# Values estimated by a neural network for known or invented materials (not calculations)

formula, symmetry, system, functional, ionization energy [eV]
Sr3SnO4, Pa-3, (100) surface, ML-r²SCAN+rVV10, 3.73
La₃GaOS₅, #62, (001) surface, ML-r²SCAN, 6.46